Approximate values from a learned model for possibly hypothetical materials (not simulated directly):

When Ga₂SnO₄ (Pnma) is calculated with ML-hybrid DFT (HSE06), the electronic dielectric constant is 4.63.
We ran ML-r2SCAN+rVV10 on the (2-1-12) surface plane of Al₃YSe₆ (P-31c) and found that its surface energy is 0.43 J/m^2.
When the (20-21) surface plane of Pt₃Ta₂ (P-3m1) is calculated with ML-DFT (r2SCAN), the workfunction is 4.58 eV.
We ran ML-DFT (r2SCAN) on the Ti(Mg) alloy at 400 K and found that its free energy of grain boundary segregation is -0.17 eV.